Compound & Space group & Method & K [GPa] \\
\hline
Rb$_{2}$UGe$_{4}$O$_{12}$ & P-1 & ML-DFT-r2SCAN & 33 \\